Rough figures, taken from calculations and perturbed at random.

According to approximate DFT-HSE06, the (+/0) level relative to the valence band maximum for the Li(Ga)-Be(i) associate in Ga1 N1 (remark: Li_Ga–Be_i(0) can rearrange into a lower defect; Li_Ga–Be_i(0) is lower with its parts further apart; Li_Ga–Be_i can rearrange into a lower defect) equals -0.3 eV.
In the approximate DFT-r2SCAN description of vacancy-mediated Mn diffusion on the Ag sublattice in Ag, the activation energy of the diffusion coefficient is about 1.36 eV.
Entry for Cd in place of Ga or In at the interface of In0.25Ga0.75As on GaAs(001) (1.56×10¹⁴ per cm²): approximate DFT-r2SCAN E(solute at interface) − E(solute in bulk GaAs) = -0.23 eV.
The value we adopt for the approximate DFT-r2SCAN upper bound on the 3D migration barrier of Ge(i) diffusion in La2 O3 (#164, hexagonal, neutral) (remark: The lowest form's or the saddle's largest moves, in the smaller cell and then in HSE06, add up to over 0.8 Å, so HSE06's value is less sure) is about 1.0 eV.
The approximate DFT-r2SCAN result for the E(solute at interface) − E(solute in bulk Si0.5Ge0.5) of a substitutional Sn impurity (Ge or Si site) at the Si0.5Ge0.5-on-Si(111) interface (areal density 0.65 × 10¹⁴ cm⁻²) (remark: the alloy is an ordered stand-in) is -0.08 eV.
The approximate DFT-r2SCAN prediction for the Eb (positive if bound) for N(O)^{0} + Vac(O)^{2+} ⇌ (N(O)–Vac(O))^{2+} of N on O's site next to a vacancy of O in beta-Ga2O3 (C2/m) is about 0.06 eV.
